Estimates from a network trained on simulations for materials that may not exist:

U20Si16C3 in P6/mmm, single U ↔ C site swap, charge: 0 / ML-r²SCAN / swap energy ΔE_swap for two nearby atoms 4.10 eV
orthorhombic CaSnO3 (010)/tetragonal La2O2Te (103) heterojunction / ML-r2SCAN+rVV10 with HSE06 band edges / valence band step from La2O2Te to CaSnO3 -2.82 eV
La2SiO5 (−101)–Ru (0001) interface / ML-r2SCAN+rVV10 (remark: this method failed a lab check) / ideal work of separation 1.25 J/m²
Cu2SiSeS2 in Imm2, (100) surface / ML-r2SCAN+rVV10 / ionization energy 5.29 eV
Zr6ON5 in C2/m / ML-r²SCAN / ρ(300 K) 31.2 μΩ·cm
interface of InxAl1−xAs (x = 0.875) with Al0.625Ga0.375As0.8125P0.1875 grown on InP(001) / ML-HSE06 + SOC (remark: this method failed a lab check) / conduction band step from In0.875Al0.125As to Al0.625Ga0.375As0.8125P0.1875 0.63 eV
Ni82Ga10Al8 amorphous alloy / ML-r²SCAN (remark: a learned potential made the glass; the modulus is about 15% above a fully relaxed glass's) / modulus of elasticity in tension 121 GPa
FrRu(SO4)2 in C2/m / ML-r²SCAN / effective hole mass 8.9 mₑ
Y8Al3In5Sn in Immm / ML-r²SCAN / unscreened plasma frequency 2.67 eV
Al2(CN2)3 in R-3c, Mg_i, growth conditions most conducive to defect formation / ML-r2SCAN with HSE06 band edges (remark: further charges may be stable) / midgap formation energy 2.01 eV
a-Ge15Sb22Te34Se29 / ML-r²SCAN (remark: a learned potential made the glass) / low-frequency dielectric constant 25.7
Pt in Fm-3m, dilute Cu solute / ML-r²SCAN / solution enthalpy referenced to the pure solute element -0.45 eV